Estimated by a model fitted to DFT

Within ML-estimated r²SCAN+rVV10, the hexagonal PtSn(101̄0)/rhombohedral cadmium chloride (0001) interface (remark: this method failed a lab check: work of separation) is found to have a work per unit area to separate the interface into two free surfaces of 0.27 J/m².
Within ML-estimated r²SCAN+rVV10, the α-Ti₃AlC₂(0001)/tetragonal iron palladium (101) interface is found to have a work per unit area to separate the interface into two free surfaces of 4.5 J/m².
Within ML-estimated r²SCAN+rVV10, Cr(110) on CoSi(110) (FeSi structure) (remark: this method has passed no lab check, and failed one on pairs that react) is found to have a reversible work per unit area to separate the interface into two free surfaces of 3.72 J/m².
Within ML-estimated r²SCAN+rVV10, I41/a SrZnF4(112) on I-42m Ag2BaGeS4(100) is found to have a work per unit area to separate the interface into two free surfaces of 0.75 J/m².
Within ML-estimated r²SCAN+rVV10, P63/mmc Hf(0001) on R-3m B(10-11) (remark: this method failed a lab check: work of separation) is found to have a work per unit area to separate the interface into two free surfaces of 4.84 J/m².
Within ML-estimated r²SCAN+rVV10, the stannite-type Cu₂CdSnTe₄(001)/orthorhombic indium(I) iodide (001) interface is found to have a work per unit area to separate the interface into two free surfaces of 0.3 J/m².
the cubic scandium antimonide (100)/hexagonal PtSn(101̄0) interface was studied in ML-estimated r²SCAN+rVV10, where its work per unit area to separate the interface into two free surfaces equals 1.03 J/m².
the monoclinic CuAl(001)/orthorhombic ScAlN₂(110) [wurtzite (10-10)] interface was studied in ML-estimated r²SCAN+rVV10 (remark: this method failed a lab check: work of separation), where its work per unit area to separate the interface into two free surfaces equals 1.95 J/m².
Pnma SrNbO3(010) on I4mm BaSrTi2O6(110) [perovskite (100)] was studied in ML-estimated r²SCAN+rVV10 (remark: this method failed a lab check: work of separation), where its work per unit area to separate the interface into two free surfaces equals 3.35 J/m².
Within ML-estimated r²SCAN+rVV10, P63/mmc Co(10-10) on R-3m LaSb5O12(10-14) (remark: this method failed a lab check: work of separation) is found to have a work per unit area to separate the interface into two free surfaces of 1.84 J/m².
the trigonal titanium diselenide (0001)/hexagonal Ti₂InN(0001) interface was studied in ML-estimated r²SCAN+rVV10, where its work per unit area to separate the interface into two free surfaces equals 2.7 J/m².
Within ML-estimated r²SCAN+rVV10, the CsCl-type YbPd(110)/cubic germanium telluride (110) interface (remark: this method failed a lab check: work of separation) is found to have a work per unit area to separate the interface into two free surfaces of 1.83 J/m².
Within ML-estimated r²SCAN+rVV10, the orthorhombic scandium monosilicide (111)/tetragonal BaNb₄O₆(001) interface is found to have a work per unit area to separate the interface into two free surfaces of 1.61 J/m².
the tetragonal tantalum dioxide (110)/α-Ti₂Se(100) interface was studied in ML-estimated r²SCAN+rVV10, where its work per unit area to separate the interface into two free surfaces equals 1.91 J/m².
Within ML-estimated r²SCAN+rVV10, the CrB-type tantalum monoboride (111)/A-Nd₂O₃(011̄1) interface (remark: this method failed a lab check: work of separation) is found to have a work per unit area to separate the interface into two free surfaces of 1.9 J/m².
P21/m MoTe2(001) on P63/mmc Hf(10-11) was studied in ML-estimated r²SCAN+rVV10, where its work per unit area to separate the interface into two free surfaces equals 1.84 J/m².